Machine-learning estimates, not calculations

[ML-estimated r2SCAN+rVV10] Pd3S(001) (Cmcm)/HfSe2(0001) (P-3m1) interface (remark: this method failed a lab check: work of separation): work of separation = 1.06 J/m²
[ML-estimated r2SCAN+rVV10] FeRh(100) (Pm-3m)/YGa2(11-20) (P6/mmm) interface: work of separation = 3.18 J/m²
[ML-estimated r2SCAN+rVV10] Al(100) (Fm-3m)/K2Se(110) (Fm-3m) interface (remark: this method failed a lab check: work of separation): work of separation = 0.56 J/m²
[ML-estimated r2SCAN+rVV10] Ru7B3(0001) (P63mc)/YGa2(0001) (P6/mmm) interface: work of separation = 3.86 J/m²
[ML-estimated r2SCAN+rVV10] Fddd TiSi2(010) on Pa-3 PdAs2(111): work of separation = 2.63 J/m²
[ML-estimated r2SCAN+rVV10] La(0001) (P63/mmc)/Na(111) (Im-3m) interface: work of separation = 0.8 J/m²
[ML-estimated r2SCAN+rVV10] R-3m Ti5Al2C3(0001) on Pn-3m Cu2O(111) (remark: this method failed a lab check: work of separation): work of separation = 5.3 J/m²
[ML-estimated r2SCAN+rVV10] Au(100) (Fm-3m)/Pd5B2(201) (C2/c) interface: work of separation = 2.86 J/m²